ML-r²SCAN+rVV10 predicts that K3Ag2In4F9 (space group Immm) has a bulk modulus B0 of 33.9 GPa. ML-r2SCAN gives NSe4SrV3 (space group Pm, #6) a bulk modulus B0 of 55 GPa. ML-r²SCAN+U+rVV10 predicts that CoInF6 (space group P-1) has a bulk modulus B0 of 33.0 GPa. ML-r²SCAN+U predicts that Cu3FeO8Zn2 (space group R-3m, #166) has a bulk modulus B0 of 184 GPa. ML-r2SCAN predicts that CdCu5Ge2O8 (space group C2/m, #12) has a bulk modulus B0 of 145 GPa. ML-r2SCAN predicts that AgCuIn2Se4 (space group P4/mbm, #127) has a bulk modulus B0 of 55 GPa. ML-r2SCAN predicts that In2Y (space group P6/mmm, #191) has a bulk modulus B0 of 62 GPa. ML-r²SCAN+rVV10 predicts that CaH4ORb4 (space group I4/m, #87) has a bulk modulus B0 of 16.7 GPa.